Neural-network predictions for materials that may not exist (not first-principles results).

ML-r2SCAN run on BiLuNdLiO6 [P2_1] finished: incompressibility = 115 GPa
ML-r2SCAN run on RhPt2Si [P2_1/m] finished: incompressibility = 235 GPa